Y₆Ru₂Ag (space group Immm, orthorhombic), (110) slab by ML-RPBE -> adsorption energy of N by RPBE -1.92 eV